These calculated values have been blurred a little, so none is exact

theta-Al2O3, Hf–N defect pair (Hf_Al–N_O) by approximate HSE06 hybrid DFT (remark: the host may rearrange around Hf_Al–N_O(+3)) -> binding energy (positive if they attract) (Hf_Al(+1) + N_O(+2) → Hf_Al–N_O(+3)) -1.13 eV
Ge, Ge-vacancy-assisted migration of Ge-site In, 1- charge state by approximate HSE06 hybrid DFT (remark: At the lowest form or the saddle a carrier is only weakly bound, and spreads over much of the supercell) -> migration barrier (in all three dimensions) 1.81 eV
4H-SiC, B–P defect pair (B_C–P_Si) by approximate HSE06 hybrid DFT -> binding energy (positive if they attract) (between neutral defects) 3.86 eV
Ga1 N1, vacancy–H defect pair (Va_Ga–H_i) by approximate HSE06 hybrid DFT -> binding energy (positive if they attract) (v_Ga(0) + H_i(+1) → v_Ga–H_i(+1)) 2.81 eV
tetragonal O4 Si1 Zr1 in I41/amd, P–Y defect pair (P_Si–Y_Zr) by approximate HSE06 hybrid DFT -> binding energy (positive if they attract) (P_Si(-1) + Y_Zr(-1) → P_Si–Y_Zr(-2)) -0.02 eV
beta-Ga2O3 in C2/m, Be–C defect pair (Be_Ga–C_O) by approximate HSE06 hybrid DFT -> transition level above valence band (+3/+1) 2.64 eV
monoclinic HfO2 in P21/c, Lu on Hf's site next to Mg on Hf's site by approximate HSE06 hybrid DFT (remark: the host may rearrange around Lu_Hf–Mg_Hf(-1)) -> binding energy (positive if they attract) (Lu_Hf(-1) + Mg_Hf(0) → Lu_Hf–Mg_Hf(-1)) 0.45 eV
cubic diamond (C), Be–S defect pair (Be_C–S_C) by approximate HSE06 hybrid DFT -> binding energy (positive if they attract) (between neutral defects) 8.44 eV
bixbyite In2O3, Mo–Zn defect pair (Mo_In–Zn_In) by approximate HSE06 hybrid DFT -> binding energy (positive if they attract) (Mo_In(+2) + Zn_In(-1) → Mo_In–Zn_In(+1)) 0.71 eV
α-SnO in P4/nmm, F on O's site next to a vacancy of O by approximate HSE06 hybrid DFT -> binding energy (positive if they attract) (F_O(+1) + v_O(+2) → F_O–v_O(+3)) 0.15 eV
zinc-blende SiGe in F-43m, Sb on Si's site next to a vacancy of Ge, an ordered alloy by approximate HSE06 hybrid DFT (remark: Sb_Si–v_Ge(0) can rearrange into a lower defect; Sb_Si–v_Ge(-1) can rearrange into a lower defect; Sb_Si–v_Ge can rearrange into a lower defect) -> transition level below conduction band (0/-1) 0.68 eV
bixbyite Y2O3, Al–vacancy defect pair (Al_Y–Va_O) by approximate HSE06 hybrid DFT -> transition level above valence band (+1/0) 4.38 eV
Cd1 Te1, P–P defect pair (P_Te–P_Te) by approximate HSE06 hybrid DFT (remark: the host may rearrange around P_Te(+1)) -> binding energy (positive if they attract) (P_Te(+1) + P_Te(+1) → P_Te–P_Te(+2)) 0.91 eV
Se1 Zn1, N–H defect pair (N_Se–H_i) by approximate HSE06 hybrid DFT -> binding energy (positive if they attract) (between neutral defects) 4.81 eV
zircon-type HfSiO4, La–Y defect pair (La_Hf–Y_Hf) by approximate HSE06 hybrid DFT -> binding energy (positive if they attract) (between neutral defects) -0.08 eV
monoclinic Hf1 O4 Zr1 in Pc, N–vacancy defect pair (N_O–Va_O), chemically ordered alloy by approximate HSE06 hybrid DFT (remark: a level of N_O–v_O may be missing) -> transition level below conduction band (0/-1) 1.18 eV
β-Si3N4 in P63/m, Al–Mg defect pair (Al_Si–Mg_Si) by approximate HSE06 hybrid DFT (remark: the host may rearrange around Al_Si–Mg_Si(+1)) -> transition level above valence band (+1/0) 0.09 eV
alpha-quartz SiO2 in P3221, P–P defect pair (P_Si–P_Si) by approximate HSE06 hybrid DFT (remark: the host may rearrange around P_Si–P_Si(0)) -> binding energy (positive if they attract) (between neutral defects) 3.24 eV
diamond cubic Si in Fd-3m, Sn on Si's site next to interstitial Na by approximate HSE06 hybrid DFT -> binding energy (positive if they attract) (between neutral defects) -0.06 eV
tetragonal O2 Ti1 in I41/amd, Sn hopping between interstitial positions, anatase, 4+ charge state by approximate r2SCAN meta-GGA (remark: In r2SCAN a form with the displaced host atom further from the guest, or the host further rearranged, lies up to 0.2 eV below the lowest compact form) -> migration barrier (in all three dimensions) 1.45 eV
Al1 N1, Ca–H defect pair (Ca_Al–H_i) by approximate HSE06 hybrid DFT -> binding energy (positive if they attract) (Ca_Al(-1) + H_i(+1) → Ca_Al–H_i(0)) 1.4 eV
trigonal La2 O3 in P-3m1, As hopping between interstitial positions, hexagonal, 3+ charge state by approximate HSE06 hybrid DFT (remark: The lowest form's or the saddle's largest moves, in the smaller cell and then in HSE06, add up to over 0.8 Å, so HSE06's value is less sure) -> migration barrier (within the (0 0 1) plane) 2.28 eV
2H-MoS2 in P63/mmc, vacancy of Mo next to interstitial H by approximate HSE06 hybrid DFT -> transition level below conduction band (-1/-2) 0.81 eV
rhombohedral perovskite LaAlO3, N–H defect pair (N_O–H_i) by approximate HSE06 hybrid DFT -> binding energy (positive if they attract) (between neutral defects) 4.86 eV